## LaFe$_{3}$CoB (P6/mmm)
ML-r²SCAN results
product of resistivity and electron mean free path along the most favourable axis: 16.7 ×10⁻¹⁶ Ω m²